Surrogate-model predictions

Compound; System; Theory; Binding energy (positive if they attract) (Ge_Si(0) + Ni_i(0) → Ge_Si–Ni_i(0)) [eV]
diamond cubic Si; nearest-neighbour pair of Ge on the Si sublattice and an interstitial Ni atom; ML-estimated HSE06; -0.07